# Approximate values from a learned model for possibly hypothetical materials (not calculations)

When BiBrCl₂ (space group C2/m) is calculated with ML-r2SCAN+rVV10, the hole effective mass m_h* is 2.1 mₑ.